Estimated by a model fitted to DFT

Within ML-r²SCAN+rVV10, Pnnm iron diphosphide (010) on a R$\bar{3}$m sodium azide (01$\bar{1}$2) substrate is found to have a work of separation of 0.3 J/m^2.
Within ML-r²SCAN+rVV10, R3m nickel(II) sulfide (11$\bar{2}$0) on an I4$_1$/amd titanium dioxide (112) substrate (remark: this method failed a lab check: work of separation) is found to have a work of separation of 0.3 J/m^2.
P4$_2$/mnm tin dioxide (110) on a Pnma tin sesquisulfide (001) substrate was studied in ML-r²SCAN+rVV10, where its work of separation equals 0.5 J/m^2.
P6/mmm TaB2(10-11) on P-6m2 ZrTe(10-11) was studied in ML-r²SCAN+rVV10, where its work of separation equals 2.4 J/m^2.
P$\bar{4}$3m copper niobium sulfide (100) on a R$\bar{3}$m sodium yttrium sulfide (10$\bar{1}$4) substrate was studied in ML-r²SCAN+rVV10, where its work of separation equals 0.9 J/m^2.
Within ML-r²SCAN+rVV10, Fd-3m Ca2Ta2O7(110) on Pm-3m SrZrO3(110) is found to have a work of separation of 1.2 J/m^2.
Within ML-r²SCAN+rVV10, Cmcm YGe(010) on Fm-3m PrN(100) (remark: this method failed a lab check: work of separation) is found to have a work of separation of 1.3 J/m^2.
Fd-3m C(110) on Pnma Sr3SiO(100) was studied in ML-r²SCAN+rVV10, where its work of separation equals 1.7 J/m^2.